Surrogate-model predictions

{"formula": "SrZrO3 (100) [Pm-3m]/Ba2ZnN2 (001) [I4/mmm] junction", "xc": "surrogate r2SCAN+rVV10", "work of separation [J m⁻²]": 2.81}
{"formula": "BaS (100) [Fm-3m]/BiCuS2 (001) [Pnma] junction", "xc": "surrogate r2SCAN+rVV10", "work of separation [J m⁻²]": 0.56}
{"formula": "InTe (110) [Fm-3m]/KPrS2 (10-14) [R-3m] junction", "xc": "surrogate r2SCAN+rVV10", "remark": "this method failed a lab check: work of separation", "work of separation [J m⁻²]": 0.48}
{"formula": "V5Si3 (110) [I4/mcm]/ThN (110) [Fm-3m] junction", "xc": "surrogate r2SCAN+rVV10", "work of separation [J m⁻²]": 2.6}
{"formula": "Pnma Ni2Si(001) on P42/mnm MoO2(001)", "xc": "surrogate r2SCAN+rVV10", "work of separation [J m⁻²]": 2.2}
{"formula": "La2GeI2 (0001) [R-3m]/MgH2 (101) [P42/mnm] junction", "xc": "surrogate r2SCAN+rVV10", "work of separation [J m⁻²]": 0.17}
{"formula": "K2Se (110) [Fm-3m]/FeSi (110) [P213] junction", "xc": "surrogate r2SCAN+rVV10", "work of separation [J m⁻²]": 0.87}
{"formula": "Hf2S (10-10) [P63/mmc]/C (0001) [P63/mmc] junction", "xc": "surrogate r2SCAN+rVV10", "work of separation [J m⁻²]": 0.34}
{"formula": "HfB2 (11-20) [P6/mmm]/HfSi (001) [Pnma] junction", "xc": "surrogate r2SCAN+rVV10", "work of separation [J m⁻²]": 3.19}
{"formula": "MoB2 (10-14) [R-3m]/Ta2GaC (0001) [P63/mmc] junction", "xc": "surrogate r2SCAN+rVV10", "work of separation [J m⁻²]": 5.14}
{"formula": "F-43m NbRuSb(100) on P-4m2 AlInAs2(001) [zincblende (100)]", "xc": "surrogate r2SCAN+rVV10", "work of separation [J m⁻²]": 2.11}
{"formula": "Cr3Si (111) [Pm-3n]/TiB2 (0001) [P6/mmm] junction", "xc": "surrogate r2SCAN+rVV10", "work of separation [J m⁻²]": 5.98}
{"formula": "Fm-3m Ag(111) on P6222 NbGe2(0001)", "xc": "surrogate r2SCAN+rVV10", "work of separation [J m⁻²]": 2.22}
{"formula": "Ia-3 In2O3(110) on F-43m BeSe(110)", "xc": "surrogate r2SCAN+rVV10", "work of separation [J m⁻²]": 2.24}
{"formula": "TiSi2 (001) [Fddd]/ThN (111) [Fm-3m] junction", "xc": "surrogate r2SCAN+rVV10", "work of separation [J m⁻²]": 3.03}
{"formula": "Zr5Al3C (0001) [P63/mcm]/CoAl (111) [Pm-3m] junction", "xc": "surrogate r2SCAN+rVV10", "work of separation [J m⁻²]": 4.92}